Predictions of a model fitted to DFT for possibly hypothetical materials (not calculations):

PdSeIr [F-43m] | ML-r2SCAN | ε_2^inter(1.25 eV) 22